Estimated by a model fitted to DFT

ML-estimated DFT-HSE06 run on diamond cubic Si [Fd-3m], interstitial Fe next to interstitial Si finished: E_bind (positive = bound) for (Fe_i-Si_i)^{2+} from Fe_i^{+} + Si_i^{+} = 0.79 eV
estimated DFT-HSE06 run on monoclinic hafnium oxide [No. 14], P-vacancy pair (P_O–v_O) finished: E_bind (positive = bound) for neutral pair from neutral constituents = 2.7 eV